Machine-learning estimates, not calculations

[surrogate HSE06] SiC (F-43m, No. 216), Zr interstitial migration, 3C, neutral charge state: migration barrier = 1.77 eV
[surrogate HSE06] Si, V_Si-mediated Zr_Si diffusion, 1+ charge state: migration barrier = 2.25 eV
[ML-estimated r2SCAN] Ta (Im-3m, No. 229), V_Ta-mediated Br_Ta diffusion, bcc: migration barrier = 1.25 eV
[ML-r2SCAN] GeO2 (P3121, No. 152), V_O-mediated Br_O diffusion, α-quartz, 3+ charge state: migration barrier = 2.73 eV
[ML-predicted r2SCAN] ZrO2 (P42/nmc, No. 137), Sn interstitial migration, tetragonal, neutral charge state: migration barrier = 1.17 eV
[ML-estimated HSE06] GaSb, Si interstitial migration, 2+ charge state: migration barrier = 0.95 eV
[estimated r2SCAN] AlAs, V_As-mediated N_As diffusion, 3- charge state: migration barrier = 3.05 eV
[ML-r2SCAN] GaAs, Ta interstitial migration, 5+ charge state: migration barrier = 2.35 eV
[surrogate r2SCAN] Ge, V_Ge-mediated H_Ge diffusion, 1- charge state: migration barrier = 1.33 eV
[ML-estimated r2SCAN] HfSiO4 (I41/amd, No. 141), V_O-mediated N_O diffusion, zircon-type, neutral charge state: migration barrier = 3.24 eV
[ML-r2SCAN] Si2N2O (Cmc21, No. 36), V_N-mediated Cl_N diffusion, orthorhombic, 3+ charge state: migration barrier = 4.37 eV
[ML-r2SCAN] Y3Al5O12 (Ia-3d), Ru migration by the interstitial mechanism, garnet, charge +4: migration barrier = 1.49 eV
[ML-predicted HSE06] ZnTe (F-43m), Sc migration by the vacancy mechanism, zinc-blende, on Zn's site, paired with a vacancy of Zn, charge -1: migration barrier = 1.37 eV
[ML-HSE06] LiTaO3 (R3c), Sb migration by the interstitial mechanism, rhombohedral, charge +3: migration barrier = 1.99 eV
[surrogate r2SCAN] NiSi2 (Fm-3m, No. 225), V_Ni-mediated F_Ni diffusion, fluorite-type: migration barrier = 2.89 eV
[ML-predicted r2SCAN] ZnO, N interstitial migration, 1- charge state: migration barrier = 1.56 eV
[ML-estimated r2SCAN] Sc2O3 (Ia-3, No. 206), Mn interstitial migration, bixbyite, neutral charge state: migration barrier = 0.74 eV
[ML-predicted HSE06] ZnS (F-43m, No. 216), Br interstitial migration, zinc-blende, 1- charge state: migration barrier = 0.62 eV
[ML-predicted r2SCAN] SnO (P4/nmm, No. 129), Hf interstitial migration, tetragonal, 2+ charge state: migration barrier = 1.24 eV
[surrogate r2SCAN] CdTe, Hf interstitial migration, 4+ charge state: migration barrier = 1.48 eV
[ML-r2SCAN] C54 titanium disilicide, Ti-vacancy-assisted migration of Ti-site I: migration barrier = 4.36 eV
[estimated r2SCAN] YF3 (Pnma), Au migration by the interstitial mechanism, orthorhombic, charge +1: migration barrier = 1.2 eV
[ML-estimated r2SCAN] C (Fd-3m, No. 227), V_C-mediated Zr_C diffusion, diamond-cubic, 2- charge state: migration barrier = 9.13 eV
[surrogate r2SCAN] TiO2 (P42/mnm, No. 136), V_Ti-mediated Ca_Ti diffusion, rutile, 6- charge state: migration barrier = 1.86 eV
[surrogate r2SCAN] Si3N4 (P63/m, No. 176), Mn interstitial migration, β-phase, 3+ charge state: migration barrier = 0.23 eV
[ML-estimated r2SCAN] WS2 (P63/mmc, No. 194), Sb interstitial migration, bulk 2H, 1- charge state: migration barrier = 0.98 eV
[ML-HSE06] In2O3 (Ia-3, No. 206), Ga interstitial migration, bixbyite, 3+ charge state: migration barrier = 1.06 eV
[ML-r2SCAN] BN (P63/mmc, No. 194), Pt interstitial migration, hexagonal, 2+ charge state: migration barrier = 0.64 eV
[ML-HSE06] ordered Si0.5Ge0.5 (F-43m, No. 216), P interstitial migration, ordered zinc-blende, 3+ charge state: migration barrier = 1.06 eV
[surrogate HSE06] BAs (F-43m), Ge migration by the interstitial mechanism, zinc-blende, charge +2: migration barrier = 1.96 eV
[estimated r2SCAN] HfZrO4 (Pc), Au migration by the interstitial mechanism, ordered ferroelectric, charge +1: migration barrier = 1.25 eV
[surrogate r2SCAN] ZnSe, As interstitial migration, 2+ charge state: migration barrier = 0.65 eV